Compound, Symmetry, Method, Bulk modulus B [GPa]
Rb3BiSi5O12(OH)2, "P-1, #2", ML-r2SCAN, 37
hexagonal perovskite Ba3YbRu2O9, -, ML-r2SCAN, 128
Cs2ZnSnSeS3, "P-3, #147", ML-r2SCAN, 18
Y2TiNi4Ge3, "P-4m2, #115", ML-r2SCAN, 134